Task: estimate the ML-r2SCAN+rVV10 result for trigonal Na3CrGe4Mo4O4 (No. 147).
Answer: free-carrier plasma frequency 2.47 eV

Task: estimate the ML-r²SCAN result for tetragonal Ni-Pt-Mg compound NiPt3Mg2 (No. 123).
Answer: free-carrier plasma frequency 5.62 eV

Q: What does ML-r²SCAN give for tetragonal ordered CaPd2In0.5Ga1.5 (No. 115)?
A: The free-carrier plasma frequency is 5.02 eV.

Task: estimate the ML-r²SCAN result for monoclinic Sr13MgZn3In6Cu2 (No. 8).
Answer: free-carrier plasma frequency 1.79 eV

Q: What does ML-r²SCAN give for orthorhombic Ca-Pt-In compound CaPt2In5 (No. 71)?
A: The free-carrier plasma frequency is 4.73 eV.

Task: estimate the ML-r²SCAN result for rhombohedral Rh-Zn-Al compound Rh3ZnAl3 (No. 166).
Answer: free-carrier plasma frequency 4.70 eV

Q: What does ML-r²SCAN give for tetragonal CoSn2Si2 (cobalt tin silicide) (No. 115)?
A: The free-carrier plasma frequency is 4.66 eV.

Q: What does ML-r2SCAN+rVV10 give for monoclinic Ba2YSe3 (barium yttrium selenide) (No. 12)?
A: The free-carrier plasma frequency is 3.30 eV.